{"compound": "CuNiAsO4", "space_group": "Cmcm", "method": "ML-DFT-r2SCAN", "bulk modulus B [GPa]": 135}
{"compound": "Li3Mn2(SiO3)3F", "space_group": "Cc", "method": "ML-r²SCAN+U", "energy advantage of parallel spin alignment over the best alternative arrangement [meV per magnetic atom]": -4}
{"compound": "InGa5", "space_group": "P4/mmm", "method": "ML-DFT-r2SCAN", "volume-normalized absorption cross section of a small nanosphere in water (700–1350 nm) [μm²/μm³]": 0.67}
{"compound": "Ca8Ga7Pd8Au16Se", "space_group": "I-4m2", "method": "ML-DFT-r2SCAN", "AU": 0.27}
{"compound": "La2Sc3Zn3In2Ga9", "space_group": "P6/mmm", "method": "ML-DFT-r2SCAN", "solar absorptance αs (opaque) [%]": 35}
{"compound": "GaVSbO6", "space_group": "C2/c", "method": "ML-r²SCAN+U and HSE06", "total infrared intensity [km/mol]": 10318}
{"compound": "Ag2InGaTe2Se2", "space_group": "C2", "method": "ML-r²SCAN+rVV10 and r²SCAN", "intensity of the strongest infrared line [km/mol]": 230}
{"compound": "In3AsSe2O", "space_group": "Pmn21", "method": "ML-r²SCAN+rVV10 and r²SCAN", "intensity of the strongest infrared line [km/mol]": 629}